crystal  theory  γ_int [J/m^2]
BaSi/InGaP2(001)  ML-r2SCAN  -0.66
Nb/H-terminated diamond(110)  ML-r2SCAN  1.40
TiB on AlN(10-10)  ML-r2SCAN  2.47
TiSi/F-terminated diamond(111)  ML-r2SCAN  -3.94
CrP2/Si(100), with interfacial In  ML-r2SCAN  1.24
Pd3Sn/InAlAs2(001)  ML-r2SCAN  0.58
TiSi2/CdTe(001)  ML-r2SCAN  1.01
Pd2B/GaAs(100)  ML-r2SCAN  0.65
YZn12/β-Ga2O3(001)  ML-r2SCAN  0.04
TaCr2/ZnTe(110)  ML-r2SCAN  1.36
FeGe/InP(100)  ML-r2SCAN  1.34
ScCo2/α-Ga2O3(0001)  ML-r2SCAN  -3.49
NbRh3 on AlGaAs2(110)  ML-r2SCAN  0.59
ErPt2/diamond(110)  ML-r2SCAN  4.45
RuO2/GaP(110)  ML-r2SCAN  -2.48
Co2Si/BeTe(110)  ML-r2SCAN  1.77
MoN/CdS(10-10)  ML-r2SCAN  -2.18
MoPt2Si3/diamond(110)  ML-r2SCAN  3.79
PdGa5/AlP(110)  ML-r2SCAN  0.70
ZrNi/Si(100), with interfacial Sb  ML-r2SCAN  -0.02
Pt2Te3/CdZnTe2(001)  ML-r2SCAN  0.71
Pd2Si on diamond(110)  ML-r2SCAN  4.64
ZrOs2 on Ge(001)  ML-r2SCAN  0.59
Rh2P/InAs(100)  ML-r2SCAN  1.00
Nb2Se/AlGaN2(10-10)  ML-r2SCAN  1.12
ZrSi/AlN(0001)  ML-r2SCAN  2.27
V5Si3/BeTe(001)  ML-r2SCAN  1.85
MoB/Si(111), with interfacial Hf  ML-r2SCAN  0.93
Ru2P/Ga2AsSb(110)  ML-r2SCAN  0.72
PdBi2/BeTe(110)  ML-r2SCAN  0.62
Ni3B/Ge(111)  ML-r2SCAN  0.64
HfSn on GaAs(110)  ML-r2SCAN  0.27